Crystal; Space group; Method; Permittivity at 633 nm (ε1)
YPdGe2 (yttrium palladium germanide); Cmcm; ML-DFT-r2SCAN; -0.7
Y2Rh3Ge (yttrium rhodium germanide); R-3m; ML-DFT-r2SCAN; -1.9
In8Ge24Rh4S3; R-3m; ML-r²SCAN+rVV10; 13.1
Sr-La-Al compound SrLa4Al5; P4/mmm; ML-DFT-r2SCAN; -3.9